Please note that all values here are machine-learned estimates of the indicated method's results, not actual calculations or measurements. Some random noise has been added.

The ML-estimated r²SCAN functional places the bulk-to-interface transfer energy (dopant energy at the best interface site minus that in the semiconductor) for Ge on a host lattice site at an interface site in the HfSn/Si(100) stack (remark: an idealized interface) at about 0.1 eV.
The predicted segregation energy (minimum dopant energy over interface sites minus its energy within the semiconductor) for one P atom in place of a host Si atom at the interface of V₃Ge on Si(110) (remark: an idealized interface), using ML-estimated r²SCAN, is -1.33 eV.
For substitutional Zn at the junction of Na (bcc) and Si(110) (remark: an idealized interface), ML-estimated r²SCAN gives the interfacial segregation energy (energy at the preferred interface site, taking the semiconductor interior as zero) as -1.6 eV.
For a single N interstitial at the junction of Os and Si(110) (remark: an idealized interface), the ML-estimated r²SCAN interface segregation energy (referenced to the dopant inside the semiconductor, negative if the best interface site attracts it) is -1.5 eV.
What does ML-estimated r²SCAN give for the solute segregation energy (energy with the dopant at its preferred interface site less that with it in the semiconductor) of an interface between LaSi and Ge(100) containing Mn at an interstitial site (remark: an idealized interface)? -2.44 eV.
In the ML-estimated r²SCAN description of an interface between ZrGa and Si(110) containing substitutional Bi (remark: an idealized interface), the segregation energy per atom (most stable interface position minus a position inside the semiconductor) is -1.09 eV.
For the bulk-to-interface transfer energy (dopant energy at the best interface site minus that in the semiconductor) of an interface between Ta₅B₆ (relaxed from COD 1511648) and Si(110) containing the S_i defect (remark: an idealized interface), ML-estimated r²SCAN yields about -1.84 eV.
For Te on the Si sublattice at the ErS/Si(111) interface (remark: an idealized interface), we find the ML-estimated r²SCAN interface segregation energy (lowest-energy interface site minus semiconductor bulk site) to be -2.6 eV.
The value we adopt for the ML-estimated r²SCAN energy of segregation (dopant at the optimal interface site minus dopant in the semiconductor) of a substitutional As atom at the plane of contact between TaB₂ and Si(100) (remark: an idealized interface) is -1.0 eV.
As for a single Al atom replacing Si at the plane of contact between Au and SiGe(100) (remark: an idealized interface), the dopant segregation energy (positive if the dopant prefers the semiconductor interior to every interface site) with ML-estimated r²SCAN comes out at about -0.68 eV.
For the Zr_i defect where Sb meets Si(111) (remark: an idealized interface), the dopant segregation energy (positive if the dopant prefers the semiconductor interior to every interface site) at the ML-estimated r²SCAN level of theory is -2.1 eV.
Here the interface segregation energy (referenced to the dopant inside the semiconductor, negative if the best interface site attracts it) for Sr on Si(111) with an interstitial Li atom at the interface (remark: an idealized interface) is given by ML-estimated r²SCAN as -1.0 eV.
The ML-estimated r²SCAN segregation energy (best interface site versus semiconductor bulk, negative values favour pile-up) for the F interstitial at the Si(111) face beneath a layer of VIr₃ (relaxed from COD 1538096) (remark: an idealized interface) is -1.16 eV.
Method: ML-estimated r²SCAN; property: segregation energy; structure: an interface between TaSn₂ (relaxed from COD 1527604) and SiGe(100) containing the Ag interstitial (remark: an idealized interface); value: -2.5 eV.
For a single Zn interstitial at the Si(100) face beneath a layer of Hf₂Pd (remark: an idealized interface), the dopant segregation energy (positive if the dopant prefers the semiconductor interior to every interface site) at the ML-estimated r²SCAN level of theory is about -2.2 eV.
As for the Mo_i defect sitting between the Pt₃Si film and the SiGe(110) surface (remark: an idealized interface), the interface segregation energy (referenced to the dopant inside the semiconductor, negative if the best interface site attracts it) with ML-estimated r²SCAN comes out at -2.0 eV.
The ML-estimated r²SCAN prediction for the interface segregation energy (lowest-energy interface site minus semiconductor bulk site) of the Ru₂Si/SiGe(110) heterointerface hosting an extra O atom between lattice sites (remark: an idealized interface) is -1.15 eV.
In the ML-estimated r²SCAN description of interstitial Zr where TaPt₂ (relaxed from COD 1523693) meets Si(100) (remark: an idealized interface), the solute segregation energy (energy with the dopant at its preferred interface site less that with it in the semiconductor) is about -2.40 eV.
